RbLaS2 (P63/mmc), at 300 K by ML-r2SCAN+rVV10 → lattice thermal conductivity κl in the absence of isotopic disorder 3 W m⁻¹ K⁻¹
As2TeS2 (P2_1/c), calculated at 300 K by ML-r2SCAN+rVV10 → lattice thermal conductivity κl in the absence of isotopic disorder 1.9 W m⁻¹ K⁻¹
VON (P41) by ML-DFT-r2SCAN → direction-averaged phonon thermal conductivity of the isotopically pure crystal at 300 K from the Boltzmann transport equation with r2SCAN 10 W m⁻¹ K⁻¹
Sr3Hg16TeSe12 (Pnma), calculated at 300 K by ML-r2SCAN+rVV10 → lattice thermal conductivity κl in the absence of isotopic disorder 0.27 W m⁻¹ K⁻¹
Ba2NdNi2As2IrO13 (P1), calculated at 300 K by ML-DFT-r2SCAN → lattice thermal conductivity κl in the absence of isotopic disorder 2.2 W m⁻¹ K⁻¹
RbBa5NbPdO10 (Cc), calculated at 300 K by ML-DFT-r2SCAN → lattice thermal conductivity κl in the absence of isotopic disorder 1.6 W m⁻¹ K⁻¹
Li3PS4 (Amm2), at 300 K by ML-DFT-r2SCAN → lattice thermal conductivity κl in the absence of isotopic disorder 4 W m⁻¹ K⁻¹
W2MoSiO6 (Cmc2_1), calculated at 300 K by ML-r2SCAN+U → lattice thermal conductivity κl in the absence of isotopic disorder 16 W m⁻¹ K⁻¹
Ca3O2Se (Cc) by ML-DFT-r2SCAN → direction-averaged phonon thermal conductivity of the isotopically pure crystal at 300 K from the Boltzmann transport equation with r2SCAN 4 W m⁻¹ K⁻¹
La12TiAl11Cu3O41 (Pc) by ML-DFT-r2SCAN → direction-averaged phonon thermal conductivity of the isotopically pure crystal at 300 K from the Boltzmann transport equation with r2SCAN 4 W m⁻¹ K⁻¹
B2O3 (Cmcm), at 300 K by ML-r2SCAN+rVV10 → lattice thermal conductivity κl in the absence of isotopic disorder 25 W m⁻¹ K⁻¹
CdGeN2 (Pna21) by ML-DFT-r2SCAN → direction-averaged phonon thermal conductivity of the isotopically pure crystal at 300 K from the Boltzmann transport equation with r2SCAN 27 W m⁻¹ K⁻¹
K5Eu2H2Br2Cl5 (P4mm), temperature: 300 by ML-DFT-r2SCAN → direction-averaged phonon thermal conductivity of the isotopically pure crystal at 300 K from the Boltzmann transport equation with r2SCAN 0.9 W m⁻¹ K⁻¹
Cs4RbLiAl2F12 (R-3m), at 300 K by ML-DFT-r2SCAN → lattice thermal conductivity κl in the absence of isotopic disorder 0.8 W m⁻¹ K⁻¹
CdMn3Se4 (Pmn2_1), calculated at 300 K by ML-r2SCAN+rVV10 → lattice thermal conductivity κl in the absence of isotopic disorder 5 W m⁻¹ K⁻¹
CaAs4 (P4_12_12), calculated at 300 K by ML-DFT-r2SCAN → lattice thermal conductivity κl in the absence of isotopic disorder 1.2 W m⁻¹ K⁻¹
Be3Cd4Hg6Te13 (P4/n) by ML-r2SCAN+rVV10 → direction-averaged phonon thermal conductivity of the isotopically pure crystal at 300 K from the Boltzmann transport equation with r2SCAN 0.5 W m⁻¹ K⁻¹
Cd3Zn7Al4Se15 (Amm2), temperature: 300 by ML-DFT-r2SCAN → direction-averaged phonon thermal conductivity of the isotopically pure crystal at 300 K from the Boltzmann transport equation with r2SCAN 4 W m⁻¹ K⁻¹
Rb2ReH9 (R-3), at 300 K by ML-DFT-r2SCAN → lattice thermal conductivity κl in the absence of isotopic disorder 1.2 W m⁻¹ K⁻¹
C10H14CrN2NaO8 (C2/c), temperature: 300 by ML-r2SCAN+rVV10 → direction-averaged phonon thermal conductivity of the isotopically pure crystal at 300 K from the Boltzmann transport equation with r2SCAN 1.3 W m⁻¹ K⁻¹
TbAgS2 (P21/c), at 300 K by ML-DFT-r2SCAN → lattice thermal conductivity κl in the absence of isotopic disorder 1.2 W m⁻¹ K⁻¹
AgAl3As2S2 (P-4m2) by ML-DFT-r2SCAN → direction-averaged phonon thermal conductivity of the isotopically pure crystal at 300 K from the Boltzmann transport equation with r2SCAN 3.1 W m⁻¹ K⁻¹
GaO(OH) (Pnma), calculated at 300 K by ML-DFT-r2SCAN → lattice thermal conductivity κl in the absence of isotopic disorder 12 W m⁻¹ K⁻¹
Ag2CuAsS4 (I-4), at 300 K by ML-DFT-r2SCAN → lattice thermal conductivity κl in the absence of isotopic disorder 0.5 W m⁻¹ K⁻¹
La3BiZrSbHO3 (Pmm2), temperature: 300 by ML-DFT-r2SCAN → direction-averaged phonon thermal conductivity of the isotopically pure crystal at 300 K from the Boltzmann transport equation with r2SCAN 5 W m⁻¹ K⁻¹
ZrSnTe4 (Cmc2_1) by ML-r2SCAN+rVV10 → direction-averaged phonon thermal conductivity of the isotopically pure crystal at 300 K from the Boltzmann transport equation with r2SCAN 2.7 W m⁻¹ K⁻¹
LiMgZnInO4 (I-4m2), calculated at 300 K by ML-DFT-r2SCAN → lattice thermal conductivity κl in the absence of isotopic disorder 15 W m⁻¹ K⁻¹
Sc2SeS2 (Immm), calculated at 300 K by ML-DFT-r2SCAN → lattice thermal conductivity κl in the absence of isotopic disorder 10 W m⁻¹ K⁻¹
SmSCl (P2_1/c) by ML-r2SCAN+rVV10 → direction-averaged phonon thermal conductivity of the isotopically pure crystal at 300 K from the Boltzmann transport equation with r2SCAN 2.5 W m⁻¹ K⁻¹
Ca3As2O8 (C2/c), calculated at 300 K by ML-DFT-r2SCAN → lattice thermal conductivity κl in the absence of isotopic disorder 1.6 W m⁻¹ K⁻¹
Ba3BP3O12 (P-1) by ML-DFT-r2SCAN → direction-averaged phonon thermal conductivity of the isotopically pure crystal at 300 K from the Boltzmann transport equation with r2SCAN 1.0 W m⁻¹ K⁻¹
La2InAlO6 (P2/c), calculated at 300 K by ML-DFT-r2SCAN → lattice thermal conductivity κl in the absence of isotopic disorder 4 W m⁻¹ K⁻¹